Estimated by a model fitted to DFT

With estimated DFT-HSE06, we obtain for C on O's site next to N on O's site in ceria (CeO2) (Fm-3m) (remark: shallow levels aren't counted) a (+/-) charge transition level below the CBM of 0.67 eV. With surrogate DFT-HSE06, we obtain for Mg on Zn's site next to interstitial Mn in wurtzite ZnO (P63mc) (remark: shallow levels aren't counted) a (2+/+) charge transition level below the CBM of 0.92 eV. Calculations on In on Mg's site next to interstitial vanadium (V, which isn't a vacancy) in MgO (Fm-3m) with surrogate DFT-HSE06 (remark: shallow levels aren't counted) yield a (3+/2+) charge transition level below the CBM of 3.08 eV. Calculations on cobalt in an interstitial position paired with a cadmium atom occupying a gallium lattice site (Co<sub>i</sub>–Cd<sub>Ga</sub>) in GaN with ML-predicted DFT-HSE06 (remark: shallow levels aren't counted) yield a donor ionization energy (+/0) of 1.29 eV. Calculations on a zinc atom occupying an indium lattice site paired with a lithium atom occupying an indium lattice site (Zn<sub>In</sub>–Li<sub>In</sub>) in c-In<sub>2</sub>O<sub>3</sub> with ML-DFT-HSE06 (remark: shallow levels aren't counted) yield a donor ionization energy (+/0) of 1.95 eV. Calculations on cobalt in an interstitial position paired with a carbon atom occupying an oxygen lattice site (Co<sub>i</sub>–C<sub>O</sub>) in ordered Hf<sub>0.5</sub>Zr<sub>0.5</sub>O<sub>2</sub> (#7) (an ordered alloy) with estimated DFT-HSE06 (remark: shallow levels aren't counted) yield a (0/-) charge transition level below the CBM of 2.27 eV. With ML-predicted DFT-HSE06, we obtain for a lutetium atom occupying an aluminum lattice site paired with an arsenic atom occupying a nitrogen lattice site (Lu<sub>Al</sub>–As<sub>N</sub>) in AlN (remark: shallow levels aren't counted) a donor ionization energy (+/0) of 4.03 eV. With surrogate DFT-HSE06, we obtain for the oxygen self-interstitial paired with an aluminum atom occupying a zirconium lattice site (O<sub>i</sub>–Al<sub>Zr</sub>) in monoclinic ZrO<sub>2</sub> (remark: shallow levels aren't counted) a (2+/+) charge transition level below the CBM of 4.63 eV. Calculations on Sn on Al's site next to Zr on Al's site in alpha-Al2O3 (R-3c) with ML-DFT-HSE06 (remark: shallow levels aren't counted) yield a (0/-) charge transition level below the CBM of 1.48 eV. With ML-estimated DFT-HSE06, we obtain for a molybdenum atom occupying a calcium lattice site paired with a gallium atom occupying a calcium lattice site (Mo<sub>Ca</sub>–Ga<sub>Ca</sub>) in fluorite CaF<sub>2</sub> (remark: shallow levels aren't counted) a (2-/3-) charge transition level below the CBM of 0.15 eV. With estimated DFT-HSE06, we obtain for a tungsten atom occupying a boron lattice site paired with a lutetium atom occupying a boron lattice site (W<sub>B</sub>–Lu<sub>B</sub>) in cubic BAs (#216) (remark: shallow levels aren't counted) a donor ionization energy (+/0) of 0.48 eV.